# Predictions of a model fitted to DFT for possibly hypothetical materials (not calculations)

[ML-r2SCAN with hybrid band edges] film of a-Zr0.7Co0.3O1.85 on GaN (remark: a learned potential made the glass; this method failed a lab check): CBO (Zr0.7Co0.3O1.85 minus GaN) = 1.09 eV
[ML-r2SCAN with hybrid band edges] film of a-Ti0.9Sc0.1O1.95 on SiGe3 (remark: a learned potential made the glass; this method failed a lab check): CBO (Ti0.9Sc0.1O1.95 minus SiGe3) = 0.79 eV
[ML-r2SCAN with hybrid band edges] film of a-SrO on ML MoS2 (remark: a learned potential made the glass; this method failed a lab check): CBO (SrO minus MoS2) = 2.73 eV
[ML-r2SCAN with hybrid band edges] film of a-Ta0.5Tm0.5O1.71N0.19 on 4H-SiC (remark: a learned potential made the glass; this method failed a lab check; 4f levels left out): CBO (Ta0.5Tm0.5O1.71N0.19 minus 4H-SiC) = 0.10 eV
[ML-r2SCAN with hybrid band edges] film of a-Tm0.6Dy0.4O1.09N0.27 on GaN (remark: a learned potential made the glass; this method failed a lab check; 4f levels left out): CBO (Tm0.6Dy0.4O1.09N0.27 minus GaN) = 1.10 eV
[ML-r2SCAN with hybrid band edges] film of a-SrO on GaAs (remark: a learned potential made the glass; this method failed a lab check): CBO (SrO minus GaAs) = 1.05 eV
[ML-r2SCAN with hybrid band edges] amorphous Si0.7Mg0.3O1.03N0.44 on GaN (remark: a learned potential made the glass; this method failed a lab check): CBO (Si0.7Mg0.3O1.03N0.44 minus GaN) = 2.88 eV
[ML-r2SCAN with hybrid band edges, after melting in r2SCAN] film of a-Y0.9La0.1O1.5 on Ge (remark: this method failed a lab check): CBO (Y0.9La0.1O1.5 minus Ge) = 2.48 eV
[ML-r2SCAN with hybrid band edges] film of a-Be0.9Ti0.1O1.1 on GaN (remark: a learned potential made the glass; this method failed a lab check): CBO (Be0.9Ti0.1O1.1 minus GaN) = 2.03 eV
[ML-r2SCAN with hybrid band edges] amorphous La0.8Zr0.2O1.6 on GaSb (remark: a learned potential made the glass; this method failed a lab check): CBO (La0.8Zr0.2O1.6 minus GaSb) = 2.31 eV
[ML-r2SCAN with hybrid band edges] film of a-Al0.7Sr0.3O1.35 on Si3Ge (remark: a learned potential made the glass; this method failed a lab check): CBO (Al0.7Sr0.3O1.35 minus Si3Ge) = 1.92 eV
[ML-r2SCAN with hybrid band edges] amorphous Ge1O0.8N0.8 on monolayer MoTe2 (remark: a learned potential made the glass; this method failed a lab check): CBO (Ge1O0.8N0.8 minus MoTe2) = 0.01 eV
[ML-r2SCAN with hybrid band edges] film of a-Zr0.7Ti0.3O1.71N0.19 on GaN (remark: a learned potential made the glass; this method failed a lab check): CBO (Zr0.7Ti0.3O1.71N0.19 minus GaN) = 0.77 eV
[ML-r2SCAN with hybrid band edges] film of a-AlNbO4 on GaAs (remark: a learned potential made the glass; this method failed a lab check): CBO (AlNbO4 minus GaAs) = 1.06 eV
[ML-r2SCAN with hybrid band edges] film of a-Ta0.9Si0.1O2.45 on ML MoS2 (remark: a learned potential made the glass; this method failed a lab check): CBO (Ta0.9Si0.1O2.45 minus MoS2) = 1.12 eV
[ML-r2SCAN with hybrid band edges] film of a-Nd0.8Si0.2O1.6 on SiGe (remark: a learned potential made the glass; this method failed a lab check; 4f levels left out): CBO (Nd0.8Si0.2O1.6 minus SiGe) = 2.43 eV